Values estimated by a neural network for possibly hypothetical materials.

We ran ML-DFT-HSE06 on the S<sub>Au</sub> defect in InAuS<sub>2</sub> in P6<sub>3</sub>/mmc, hexagonal (remark: further charges may be stable) and found that its transition level above valence band (+1/0) is 0.64 eV.